{"formula": "AlP–Ga0.25In0.75P heterointerface, (110) orientation, at the in-plane lattice constant of InP", "xc": "ML-HSE06 + spin-orbit coupling", "remark": "this method failed a lab check", "hole barrier from the first layer into the second [eV]": -0.26}